Al2GeO5 in Pnma, no. 62 by ML-DFT-r2SCAN -> optical permittivity ε_opt 3.07